# Values estimated by a neural network (not calculations)

ML-r²SCAN run on tetragonal CaBaSi3 [P4_2/mmc] finished: real part of the dielectric function at 633 nm = 2.3
ML-r²SCAN run on monoclinic AuAl2Sc2 [C2/c] finished: real part of the dielectric function at 633 nm = -1.8
ML-r²SCAN run on TiAu2Ir [F-43m] finished: real part of the dielectric function at 633 nm = 9.1
ML-r²SCAN run on cubic ordered Sn0.75Ge0.25 [Pm-3n] finished: real part of the dielectric function at 633 nm = -0.4